These calculated values have been blurred a little, so none is exact

* β-Ga2O3, Zn in place of one Ga atom: approximate HSE06 energy of the 0/-1 transition above the valence band top 1.06 eV
* diamond (C), vacancy of C next to a vacancy of C: approximate HSE06 transition level above valence band (+2/+1) 0.24 eV
* alpha-Al2O3 (R-3c), nearest-neighbor pair of a H_i interstitial and a vacancy on the Al site: approximate HSE06 transition level above valence band (0/-1) 1.85 eV
* 2H-AlN, vacancy on the N sublattice next to Zr at a site normally held by Al: approximate HSE06 position of the +3/+2 level above the VBM 1 eV
* bixbyite Sc2O3, one Zr atom in place of a host Sc atom as a nearest neighbour of a single Zr atom replacing Sc: approximate HSE06 thermodynamic charge transition level (-1/-2) from the valence band 5.7 eV
* α-quartz SiO2, K_i interstitial: approximate HSE06 (remark: the host may rearrange around K_i(-1)) ε(+1/-1) referenced to the valence band edge 7.05 eV
* monoclinic HfO2, V_Hf vacancy next to an oxygen vacancy: approximate HSE06 ε(-2/-3) − E_V 5.12 eV
* wurtzite GaN, C_N substitutional defect immediately neighbouring the F-on-N substitution: approximate HSE06 location of ε(+1/-1) above the valence band edge 3.71 eV
* c-In2O3, vacancy on the O sublattice and F at a site normally held by O on neighbouring sites: approximate HSE06 +2/+1 level relative to the VBM 2.38 eV
* monoclinic ZrO2, C substituting for O: approximate HSE06 +3/-2 level, VBM-referenced 3.13 eV
* diamond cubic Si, antimony atom occupying a silicon site beside bismuth replacing a silicon atom: approximate HSE06 transition level above valence band (+2/+1) 1.14 eV
* Hf0.5Zr0.5O2 in hafnia's polar orthorhombic form, with Hf and Zr in alternate (001) planes, nitrogen on the oxygen site beside a F_O substitution: approximate HSE06 location of ε(+4/+2) above the valence band edge 1.78 eV